compound & space group & method & absorptive part of the interband relative permittivity at 3 eV \\
\hline
GdAg2In & Fm-3m & ML-r²SCAN & 10.7 \\
Y$_7$Cu$_3$Sn$_4$Pd$_{12}$Au$_2$ & P4$_2$/mnm & ML-r²SCAN & 10.7 \\
Sc$_4$Sb$_3$Al & R$\bar{3}$m & ML-r²SCAN & 13.6 \\
Rh$_5$Sn$_2$Te & Pbam & ML-r²SCAN & 12.1 \\
Ta4Fe2Pd9Rh3 & Fd-3m & ML-r²SCAN & 22.6 \\
YHf$_3$MgN$_3$ & Fm$\bar{3}$m & ML-r²SCAN & 9.1 \\
Mg$_5$RhAu$_2$ & Pbam & ML-r²SCAN & 8.9 \\
Ir3SnBi2 & Cmcm & ML-r²SCAN & 11.2 \\